Machine-learning estimates, not calculations

With ML-r2SCAN+rVV10, we obtain for TiH₂(101) deposited on Ni(111) an ideal work of separation (W_sep) of 3.48 J/m2.
Calculations on Nb₂GaC(0001) deposited on MoN(11-20) with ML-r2SCAN+rVV10 yield an ideal work of separation (W_sep) of 4.38 J/m2.